These calculated values have been blurred a little, so none is exact

[approximate HSE06] HfZrO4 in Pc, Sc substituting for Hf with an empty O lattice site as its nearest neighbour, an ordered alloy: thermodynamic +1/0 level above the valence band = 3.27 eV
[approximate HSE06] monoclinic HfO2, first-neighbour pair formed by one W atom in place of a host Hf atom and the Zr-on-Hf substitution: 0/-1 level relative to the VBM = 5.05 eV